Surrogate-model predictions

Ti3Al(0001) with a CuS(0001) overlayer by surrogate r2SCAN+rVV10 → work of separation 4.36 J/m²
YRh2(100) with an Ag(111) overlayer by surrogate r2SCAN+rVV10 → work of separation 2.43 J/m²
CuGaSe2(103) with a Cr2AlC(0001) overlayer by surrogate r2SCAN+rVV10 (remark: this method failed a lab check: work of separation) → work of separation 2.88 J/m²
Sb2Te(0001) with a CoPt(001) overlayer by surrogate r2SCAN+rVV10 → work of separation 2.27 J/m²
RbNdS2(10-14) with a Ca(100) overlayer by surrogate r2SCAN+rVV10 (remark: this method failed a lab check: work of separation) → work of separation 0.69 J/m²
Pmmn Cu3Ge(001) on Fm-3m Co2FeAl(100) by surrogate r2SCAN+rVV10 → work of separation 3.66 J/m²
Ni3N(0001) with an Ir3Si(101) overlayer by surrogate r2SCAN+rVV10 → work of separation 4.98 J/m²
AgI(110) with a Nb3Si2(100) overlayer by surrogate r2SCAN+rVV10 (remark: this method failed a lab check: work of separation) → work of separation 1.8 J/m²
BaMoO3(100) with a Pt2Si(100) overlayer by surrogate r2SCAN+rVV10 → work of separation 1.76 J/m²
KYS2(0001) with a TbAs(100) overlayer by surrogate r2SCAN+rVV10 (remark: this method failed a lab check: work of separation) → work of separation 0.25 J/m²
Be(0001) on WO2(100) (tugarinovite structure) by surrogate r2SCAN+rVV10 (remark: this method has passed no lab check, and failed one on pairs that react) → work of separation 1.65 J/m²
La(111) on TiO2-ended BaTiO3(001) (cubic perovskite structure) by surrogate r2SCAN+rVV10 (remark: this method failed a lab check: a work of adhesion's change between two substrates) → work of separation 2.88 J/m²